Calculated results with some random noise added

HfO2 (Pca21), vacancy of O next to interstitial H / approximate HSE06 / E_bind (> 0 is attractive) for n-type limit, E_F = E_c 0.41 eV
quartz (SiO2) (P3_221), As_Si–Mg_Si / approximate HSE06 (remark: the host may rearrange around Mg_Si(0)) / E_bind (> 0 is attractive) for neutral defects 3.82 eV
GaN, Fe_Ga–Ga_i / approximate HSE06 (remark: Fe_Ga–Ga_i(+3) has rearranged away from the named sites; Fe_Ga–Ga_i(+2) has rearranged away from the named sites) / (+3/+2) triple donor level above the valence band 0.14 eV
corundum (Al2O3), N_O–V_O / approximate HSE06 (remark: N_O(+4) may not be converged) / E_bind (> 0 is attractive) for p-type limit, E_F = E_v -1.57 eV
AlN, diffusion of Al-site Sn via Al vacancies, q = -2 / approximate r²SCAN / ΔE_m for migration in the (0 0 1) plane 2.92 eV
4H-SiC, Al_Si–Be_Si / approximate HSE06 / E_bind (> 0 is attractive) for n-type limit, E_F = E_c -0.65 eV
monoclinic ZrO2, Cl_O–F_O / approximate HSE06 / E_bind (> 0 is attractive) for (Cl_O–F_O)^{+1} from Cl_O^{0} + F_O^{+1} 0.18 eV
GaAs, Ga_As–N_As / approximate HSE06 / E_bind (> 0 is attractive) for (Ga_As–N_As)^{-2} from Ga_As^{-2} + N_As^{0} 0.16 eV
diamond cubic Si (Fd-3m), Al on Si's site next to B on Si's site / approximate HSE06 (remark: Al_Si–B_Si(0) may not be converged) / E_bind (> 0 is attractive) for neutral defects 0.58 eV
ZnSe (F-43m), F migration by the interstitial mechanism, zinc-blende, charge -1 / approximate HSE06 / three-dimensional migration energy 1.3 eV
β-Ga2O3 (C2/m), diffusion of Ga-site In via Ga vacancies, q = -3 / approximate r²SCAN (remark: The r2SCAN search in the smaller supercell gave a path whose top lies 0.4 eV above this path's highest saddle in that same cell) / migration barrier along [0 1 0] 2 eV
α-quartz GeO2 (P3121), Hf on Ge's site next to N on O's site / approximate HSE06 (remark: the host may rearrange around Hf_Ge–N_O(+2)) / (+2/+1) double donor level above the valence band 2.05 eV
HfZrO4 (Pc), Y_Hf–Y_Zr, ordered arrangement of the alloy atoms / approximate HSE06 (remark: the host may rearrange around Y_Hf–Y_Zr(+2); the host may rearrange around Y_Hf(+1); the host may rearrange around Y_Zr(+1)) / E_bind (> 0 is attractive) for (Y_Hf–Y_Zr)^{+2} from Y_Hf^{+1} + Y_Zr^{+1} 0.82 eV
GaP, Ar diffusing interstitially, q = 0 / approximate r²SCAN / three-dimensional migration energy 0.64 eV
zircon-type HfSiO4 (I4_1/amd), Zn diffusing interstitially, q = 0 / approximate HSE06 / migration barrier along [0 0 1] 0.92 eV
CuAu-type InGaAs2, Si_In–V_Ga, ordered arrangement of the alloy atoms / approximate HSE06 (remark: Si_In–v_Ga(0) may not be converged; Si_In–v_Ga can rearrange into a lower defect) / (0/-1) acceptor level above the valence band -0.13 eV